At the ML-DFT (r2SCAN) level, orthorhombic Au2BaS4Sn (space group C2221) shows an electronic permittivity of 6.67.

At the ML-hybrid DFT (HSE06) level, C14H12N6O6Zn (space group P21/c) shows an electronic permittivity of 2.92.

At the ML-hybrid DFT (HSE06) level, monoclinic AgO8V3 (space group P21/m) shows an electronic permittivity of 5.32.

According to ML-hybrid DFT (HSE06), tetragonal InN7NiW2Zr (space group P4122) has an electronic permittivity of 8.6.